YScCd2Cu2As4 in C2/c, at 300 K by ML-r²SCAN -> off-diagonal contribution to lattice thermal conductivity in percent 20.1
Ag6 Cr1 O8 Ru1 in #141, at 300 kelvin by ML-r²SCAN -> off-diagonal contribution to lattice thermal conductivity in percent 31.6